Estimates from a network trained on simulations for known or invented materials (not simulated directly):

crystal; space group; case; theory; surface formation energy [J/m2]
Y5AgBi3 (11-22) surface; P63/mcm; -; ML-r²SCAN; 0.9
RhSbTe4 (10-11) surface; P-3m1; -; ML-GGA-PBEsol; 0.4
Nd2NiTiO6 (100) surface; P21/c; -; ML-r2SCAN+rVV10; 1.6
Zr5Zn2Bi (110) surface; I4/mcm; -; ML-r²SCAN; 1.5
Pd2AuBa (211) surface; P4/mmm; -; ML-r²SCAN; 0.7
Ca2Ta(PO4)3; Fddd; (001) surface; ML-r²SCAN; 0.8
Ra2CuUS6 (100) surface; I4/m; -; ML-r²SCAN; 0.4
NiIn4Se7; P21; (10-1) surface; ML-r²SCAN; 0.4
AlTi2PSe8; C222; (201) surface; ML-r²SCAN; 0.2
Pd5Se8 (100) surface; F-43m; -; ML-r2SCAN+rVV10; 0.6
La4Ag3Ga; Amm2; (001) surface; ML-r²SCAN; 0.8
Pa4Ta28C5N35; I4/m; (001) surface; ML-r²SCAN; 1.5